According to ML-RPBE, the (0001) face of Ta-Co compound Ta4Co3 (P6/mmm) has a carbon adsorption energy calculated with the RPBE functional of 0.85 eV.
According to ML-r²SCAN, the Pd-Pt-In compound Pd5PtIn3 (P4mm) has a ΔH_f of -0.51 eV per atom.